Estimates for ideal, clean interfaces

Compound; Theory; Remark; Work of separation [J/m²]
orthorhombic BaCO3(001)/cubic LiBr(110) interface; estimated r²SCAN+rVV10; -; 0.61
rhombohedral Ni3S2(01-12)/CsCl-type PrCd(100) interface; estimated r²SCAN+rVV10; -; 3.41
L12 CuAu3(111)/trigonal SnSe2(0001) interface; estimated r²SCAN+rVV10; this method failed a lab check: work of separation; 0.86
tetragonal NbTe4(100)/hexagonal Ti(10-10) interface; estimated r²SCAN+rVV10; -; 2.66
I4/mmm TiAl3(112) on Pm-3m NdZn(110); estimated r²SCAN+rVV10; -; 2.41
L21 Co2FeAl(111)/tetragonal BaZrN2(001) interface; estimated r²SCAN+rVV10; this method failed a lab check: work of separation; 1.02
hexagonal ScTe(10-10)/hexagonal CaAgP(10-10) interface; estimated r²SCAN+rVV10; this method failed a lab check: work of separation; 1.29
trigonal Ta2C(0001)/trigonal Tm2O2S(0001) interface; estimated r²SCAN+rVV10; this method failed a lab check: work of separation; 2.75
MoB2(01−12) (rhombohedral MoB2 type) with a Ni(111) overlayer; estimated r²SCAN+rVV10; this method has passed no lab check, and failed one on pairs that react; 3.88
P63/mmc Re(10-11) on Pnma PtGe(001); estimated r²SCAN+rVV10; -; 3.73
chalcopyrite CaGeN2(110)/monoclinic LuTaO4(010) interface; estimated r²SCAN+rVV10; -; 1.31
cubic V3Sb(111)/hexagonal Al5C3N(0001) interface; estimated r²SCAN+rVV10; this method failed a lab check: work of separation; 2.62